Crystal	Symmetry	Case	Theory	Adsorption energy of S by HSE06 [eV]
HgMn2ZnTe4	P-4m2	(114) surface	an ML model of the study of adsorption in HSE06 (starting from r2SCAN+rVV10's structures)	0.42